We used a machine-learned model to estimate what the named method would give for every value below; these are not calculations or measurements. Some random noise has been added.

Question: For a complex of interstitial Pd and substitutional Ni on the Si site at nearest-neighbour separation in SiC (P63mc), what is the defect binding energy (pair and separate parts all uncharged, positive means bound) in estimated HSE06? Answer: about 5.11 eV.
Within estimated HSE06, the pair binding energy for Pt at a site normally held by Al and Be at a site normally held by Al on neighbouring sites in α-Al2O3 (remark: all defects neutral) comes to 1.37 eV.
Entry for Te on the Se sublattice in the first coordination shell of a vacant W site in monolayer WSe2: estimated HSE06 pair stabilization energy (energy saved by combining two neutral defects into a neutral complex) = 0.76 eV.
Entry for the 1NN complex of one Li atom in an interstitial position with an interstitial Fe atom in β-Si3N4: estimated HSE06 pair stabilization energy (energy saved by combining two neutral defects into a neutral complex) = about 1.56 eV.
Note that the estimated HSE06 pairing energy (isolated neutral defects minus neutral pair, positive if bound) for an extra W atom on the monolayer trapped at the S monovacancy in monolayer WS2 is about 2.4 eV.
Going by estimated HSE06, the pairing energy (isolated neutral defects minus neutral pair, positive if bound) for an adsorbed Ni atom and substitutional H on the S site on neighbouring sites in monolayer WS2 should be 1.73 eV.
For Mn on the Mg sublattice with a single Cu interstitial as its nearest neighbour in MgO (Fm-3m), the pair binding strength (energy by which the neutral pair lies below its separate neutral constituents) at the estimated HSE06 level of theory is 0.8 eV.
Checked the estimated HSE06 binding energy for a pair of adjacent defects in fluorite CeO2 comprising one Sc atom in place of a host Ce atom and a vacancy on the O sublattice (remark: all defects neutral) and got 0.9 eV.
The value we adopt for the estimated HSE06 pair binding energy (energy of the isolated neutral defects minus that of the neutral pair) of an extra vanadium atom between lattice sites and Na on the Al sublattice side by side in AlN is 7.2 eV.
According to estimated HSE06, the binding energy (separated minus paired, all defects neutral) for Sr substituting for W immediately neighbouring a vacant S site in bulk 2H-WS2 equals 2.6 eV.
For the pairing energy (isolated neutral defects minus neutral pair, positive if bound) for Co substituting for Si directly beside an interstitial Mo atom in zircon, ZrSiO4, the estimated HSE06 value is 6.7 eV.
Going by estimated HSE06, the pairing energy (isolated neutral defects minus neutral pair, positive if bound) for interstitial Zr and substitutional Ca on the Ti site side by side in anatase TiO2 should be 5.3 eV.
We report the estimated HSE06 pair binding energy for a single N interstitial and Si at a site normally held by Ga side by side in In0.5Ga0.5As, with In and Ga in alternate (001) planes (the real alloy is mostly random) (remark: all defects neutral) as 1.78 eV.
The pair binding energy (energy of the isolated neutral defects minus that of the neutral pair) that estimated HSE06 assigns to ZrO2 (P21/c) containing the Fe-on-Zr substitution and substitutional Ta on the Zr site as nearest neighbours is 3.9 eV.
